Neural-network predictions for materials that may not exist (not simulated directly).

When HgSn(NdO3)2 in R-3 is calculated with ML-r²SCANh, of the electrons alone, at long wavelengths, the refractive index n is 2.10.